Surrogate-model predictions

ML-r²SCAN+rVV10 gives tetragonal TiSb2 (101)/orthorhombic Na2PtO2 (011) (remark: this method failed a lab check: work of separation) a work of separation of 0.9 J/m².

ML-r²SCAN+rVV10 gives Pd(111) on ZrC(001) (rock salt structure) (remark: this method has passed no lab check, and failed one on pairs that react) a work of separation of 3.17 J/m².

ML-r²SCAN+rVV10 gives Fm-3m TbTe(100) on I41/amd HfSiO4(110) (remark: this method failed a lab check: work of separation) a work of separation of 0.61 J/m².

ML-r²SCAN+rVV10 predicts that hexagonal Mg (10-10)/γ′-Cu3Al (021) has a work of separation of 2.03 J/m².